Estimates, from a fitted model

For each compound: ML-estimated lattice constant c [nm]; ML-estimated highest zone-center phonon frequency [cm⁻¹]
Co0.7Mn0.3Sb2O6 [P-31m]: 0.63 743
Ta2Ni0.9B0.1O6 [P42/mnm]: 0.93 929
Ba6Cs2V2Ta2O17 [P63/mmc]: 1.27 916
Ti2.18Co5.82B2 (titanium cobalt boride) [P4/mbm]: 0.485 597
Sc3P8MnO16 [P42/mbc]: 0.95 1135
Ca4Si6Pb6Br2O21 [P63/m]: 0.69 1003
Li-Ca-Ti-In compound Li3Ca2TiIn4 [P-4m2]: 0.81 322
Sc-Pt-Al compound ScPt2Al [P63/mmc]: 0.66 285
SrLaP2Ag [P-3m1]: 0.86 273
Te2Tb3Cu9As7 [P-6]: 0.57 227
Na-Mg-Pd compound Na2MgPd2 [P4/mbm]: 0.498 266
Zr6RuSe2 [P-62m]: 0.366 246
DyPt4B4 (dysprosium platinum boride) [I41/acd]: 0.89 867
Ba6EuH12Cl2 [P-6]: 0.71 1213
YbAgSe0.8S1.2 [I41/amd]: 1.18 273
NdCu4Si4 (neodymium copper silicide) [P42/n]: 0.83 413